Output of a DFT surrogate for possibly hypothetical materials (not first-principles results):

Calculations on Ca4Sb3S in Cmmm with ML-r2SCAN+rVV10 yield a plasma frequency of 3.4 eV. Calculations on cubic ordered Mg2Sn0.0625Si0.9375 in #229 with ML-r²SCAN yield a B_0 of 56 GPa. Calculations on interstitial As in MgZnAs2 in P212121 with ML-r2SCAN+rVV10 with HSE06 band edges (remark: further charges may be stable) yield a (+/0) donor level above the valence band of 0.5 eV. Calculations on monoclinic GaHN6Zr4 in #12 (at a temperature of 300 K) with ML-r²SCAN yield an isotopically pure κ_ph of 5 W/(m K).